Machine-learning estimates, not calculations

| formula | space group | system | theory | result |
|---|---|---|---|---|
| C | Fd-3m | As_C-Fe_i complex | estimated HSE06 | binding energy of the pair in charge state 0 2.41 eV |
| wurtzite AlN | P63mc | S occupying one N site next to a single Mn atom replacing Al | surrogate HSE06 | binding energy evaluated at the conduction band's bottom 0.92 eV |
| fluorite CeO2 | - | Ag_Ce-Be_i complex | estimated HSE06 | binding energy with the Fermi level at mid-gap 1.84 eV |
| m-ZrO2 | - | nearest-neighbor pair of a Cr atom at an interstitial site and substitutional Si on the O sublattice | ML-HSE06 | stabilization energy of the pair in Si_O(+1) + Cr_i(+1) → Si_O–Cr_i(+2) 1.4 eV |
| HfZrO4 | Pc | nearest-neighbour pair of Ge on the Zr sublattice and N substituting for O, an ordered alloy | ML-estimated HSE06 | charge-neutral pair binding energy 0.63 eV |
| quartz-type GeO2 | - | nearest-neighbor pair of an extra, interstitial Mn atom and Ta at a Ge site | ML-estimated HSE06 | binding energy for Ta_Ge(+1) + Mn_i(+1) → Ta_Ge–Mn_i(+2) -0.53 eV |
| hexagonal La2O3 | P-3m1 | nearest-neighbor pair of Ge in place of one La atom and Ca at a La site | ML-estimated HSE06 | association energy for Ca_La(0) + Ge_La(+1) → Ca_La–Ge_La(+1) 0.42 eV |
| hafnon, HfSiO4 | - | nearest-neighbor pair of Mg in place of one Hf atom and Mg at a Hf site | ML-estimated HSE06 | pair binding energy at total charge +1 0.92 eV |
| silicon | - | 1NN complex of As at a site normally held by Si with the Ge-on-Si substitution | ML-HSE06 | fixed-charge binding energy for As_Si(+1) + Ge_Si(0) → As_Si–Ge_Si(+1) -0.01 eV |
| cubic Y2O3 | - | Zn atom occupying an Y site beside Mg in place of one Y atom | estimated HSE06 | neutral binding energy 0.95 eV |
| zinc-blende ZnTe | - | nearest-neighbour pair of the C_i defect and Re on the Zn sublattice | surrogate HSE06 | defect-pair binding energy for Re_Zn(+1) + C_i(0) → Re_Zn–C_i(+1) 0.68 eV |
| zinc-blende ZnSe | - | Cu_Zn-Li_Zn pair | ML-HSE06 | pair binding energy at total charge -2 -0.36 eV |